Rough figures, taken from calculations and perturbed at random

formula, space group, system, theory, remark, binding energy (positive if they attract) (Ge_Y(+1) + O_i(+2) → Ge_Y–O_i(+3)) [eV]
cubic Y2O3, Ia-3, Ge on Y's site next to interstitial O, approximate hybrid DFT (HSE06), the host may rearrange around Ge_Y–O_i(+3), 0.88